Surrogate-model predictions

Migration of the Ta interstitial in WSe2 (P6_3/mmc, no. 194) (bulk 2H, q = +2) was studied in ML-DFT (r2SCAN), where its migration barrier equals 1.82 eV.
Within surrogate DFT (r2SCAN), migration of the Ge interstitial in Al2O3 (R-3c, no. 167) (corundum, q = +2) is found to have a migration barrier of 2.52 eV.
Within ML-predicted DFT (r2SCAN), Y migration by the vacancy mechanism in MgO (Fm-3m) (rock-salt, on Mg's site, paired with a vacancy of Mg, charge -1) is found to have a migration barrier of 2.85 eV.
Within ML-predicted hybrid DFT (HSE06), Ge migration by the interstitial mechanism in ZrSiO4 (I41/amd) (zircon-type, charge +4) is found to have a migration barrier of 1 eV.